Learned estimates of DFT results for materials that may not exist (not simulated directly).

When the Ni-Zn-Al compound NiZnAl₂ (Pnma) is calculated with ML-r2SCAN, the shear modulus is 64 GPa.

We ran ML-G0W0 with spin-orbit coupling on B1 Nb1 O7 Sn2 (R3) and found that its predicted band gap is 3.62 eV.

We ran ML-r2SCAN on Zn3In4Ga8Ir6Au3 (Pmm2) and found that its shear modulus is 50 GPa.

When YPd₂Ge₂ (yttrium palladium germanide) (P4/nmm) is calculated with ML-r2SCAN, the energy of formation is -0.81 eV per atom.

We ran an ML model of the study of a defect (r2SCAN+rVV10, against HSE06's band edges) on the point defect Hᵢ in LiDySe₂ (lithium dysprosium selenide) (R3̄m) (remark: further charges may be stable) and found that its defect's formation energy in mid-gap, under the growth that favours it is 1.77 eV.

We ran an ML model of a dielectric-dependent hybrid with spin–orbit coupling on Sr₀.₅Ba₀.₅TiO₃/KTaO₃, (001) orientation, at the in-plane lattice constant of Ba₀.₅Ca₀.₅TiO₃ (remark: this method failed a lab check) and found that its electron barrier from the first layer into the second is 0.07 eV.

When Sc on Zn's site in ZnInAlO4 (Cmcm) (in the growth that favours it most) is calculated with ML-r2SCAN with HSE06 band edges (remark: further charges may be stable), the formation energy with Fermi level in mid gap is -0.15 eV.

When fluorine in titanium at 850 K is calculated with ML-r2SCAN, the free energy of segregation to grain boundaries is -0.15 eV.

We ran ML-r2SCAN+rVV10 on bilayer NbPdTe5 (remark: this method failed a lab check) and found that its work of separation is 0.357 J/m².

When the La-Ni compound La₃Ni₅ (Cmcm) is calculated with ML-r2SCAN, the resistivity at 300 K is 117 μΩ cm.

We ran ML-r2SCAN on Ni2 Pt2 Sc5 Si6 (Cmm2) and found that its bulk modulus is 138 GPa.

When the Mg-In compound MgIn (R3̄m) is calculated with ML-r2SCAN, the plasma frequency is 8.44 eV.

When LuUBi3PdO10 (P-1) is calculated with ML-r2SCAN, the predicted band gap is 1.30 eV.

When Hg1 Mg4 Se1 Te4 (R3m) (temperature: 300) is calculated with ML-r2SCAN, the mean lattice thermal conductivity with one isotope of each element at 300 K by the Boltzmann equation in r2SCAN is 2.76 W/(m K).

We ran ML-r2SCAN with HSE06's shift on amorphous Hf72Si21Sr7 oxide (remark: a learned potential made the glass; this method failed a lab check) and found that its predicted Tauc gap is 5.70 eV.

When the Fe(110)–BaF₂(111) interface is calculated with ML-r2SCAN+rVV10 with HSE06 band edges, the electron barrier is 2.87 eV.

We ran ML-r2SCAN on the (101̄0) facet of Mg-Au-Pt compound MgAu₂Pt (P6₃/mmc) and found that its work function is 4.56 eV.

When the (1 0 1̄) facet of MgTi₃N₄ (magnesium titanium nitride) (C2/m) is calculated with ML-r2SCAN, the work function is 2.78 eV.

When LaSc₀.₅Al₀.₅O₃/SrSn₀.₅Zr₀.₅O₃, (001) orientation, at the in-plane lattice constant of CaTiO₃ is calculated with an ML model of a dielectric-dependent hybrid with spin–orbit coupling (remark: this method failed a lab check), the hole barrier from the first layer into the second is 0.63 eV.

When Ge1 O4 Sn2 (P6̄2c) is calculated with ML-r2SCAN+rVV10, the bulk modulus is 43.4 GPa.

When the (0 2 1) facet of B1 In1 N2 (P1̄) is calculated with ML-r2SCAN, the ionization potential is 5.25 eV.

When the (011̄2) facet of Ga1 O4 P1 (R3̄) (from the bulk band edges) is calculated with ML-r2SCAN, the ionization potential is 8.78 eV.

When a-(Ga₂O₃)₀.₉₇(Sc₂O₃)₀.₀₃ is calculated with ML-r2SCAN (remark: a learned potential made the glass), the formation energy is -2.27 eV/atom.

When the (1 0 1̄) facet of Ba₈Sc₆Ag₉Ge₆ (barium scandium silver germanide) (P2₁/m) is calculated with ML-RPBE, the adsorption energy of H by RPBE is -0.51 eV.